# A fitted model's guesses for possibly hypothetical materials (not simulated directly)

Calculations on Sn substituting for Ge (Sn_Ge) in stannite Cu2CdGeTe4 with ML-r²SCAN+rVV10 with HSE06 band edges (remark: further charges may be stable) yield a transition level above valence band (+1/0) of 0.0 eV.
Calculations on Bi substituting for In (Bi_In) in orthorhombic Ge1 In2 S4 (space group Pnma, no. 62) with ML-hybrid DFT (HSE06) (remark: further charges may be stable) yield a transition level above valence band (+1/0) of 0.3 eV.
Calculations on Yb substituting for Ag (Yb_Ag) in tetragonal Ag2 Cd1 Si1 Te4 (space group I-42m, no. 121) with ML-r²SCAN+rVV10 with HSE06 band edges (remark: further charges may be stable) yield a transition level above valence band (+1/0) of 1.1 eV.
With ML-r²SCAN+rVV10 with HSE06 band edges, we obtain for a Ba-on-Ca antisite defect (Ba_Ca) in tetragonal Ba1 Ca1 S2 (space group P4/n, no. 85) (remark: further charges may be stable) a transition level above valence band (+1/0) of 0.2 eV.